Machine-learning estimates for real and hypothetical materials (not simulated directly):

With ML-r²SCAN, we obtain for amorphous Al–Si–Ta–O (30.2 at.% Al, 4.2 at.% Si, 3.4 at.% Ta and 62.2 at.% O) (remark: a learned potential made the glass) a static dielectric constant of 9.

With ML-r2SCAN+rVV10 with HSE06 band edges, we obtain for trigonal SiO$_{2}$ (10$\bar{1}$0) covered by 6H SiC (0001)B a valence band discontinuity ΔE$_{v}$ (positive if higher in SiC) of 2.8 eV.

With ML-r²SCAN, we obtain for monoclinic Be$_{2}$Mn$_{2}$In$_{3}$Rh$_{5}$Se$_{16}$(001) [P2] a VBM depth below vacuum of 5.5 eV.

With ML-r²SCAN, we obtain for LiEuScSn3Au [Cmcm] (remark: without LO-TO splitting) an ω$_{max}$(Γ) of 303 cm^-1.

With ML-r²SCAN, we obtain for hexagonal Ba$_{5}$W$_{3}$O$_{15}$Cl [P6$_{3}$cm] (remark: without LO-TO splitting) an ω$_{max}$(Γ) of 952 cm^-1.

Calculations on orthorhombic VAgSb [Pmna] with ML-r²SCAN yield a bulk modulus K of 81 GPa.

With ML-r2SCAN+rVV10, we obtain for rhombohedral Pb$_{4}$SnSe$_{5}$(13$\bar{4}$1) [R$\bar{3}$m] a surface formation energy of 0.4 J m-2.

Calculations on monoclinic Rb$_{2}$AgAu$_{3}$I$_{8}$ [C2/c] with ML-r2SCAN+rVV10 yield a predicted VBM–CBM gap of 0.7 eV.